Machine-learning estimates, not calculations

ML-predicted HSE06 gives the 1NN complex of an empty O lattice site with the Re_Hf substitutional defect in HfO2 (space group Pca21) (remark: shallow levels aren't counted) a thermodynamic +4/+3 level above the valence band of 2.3 eV.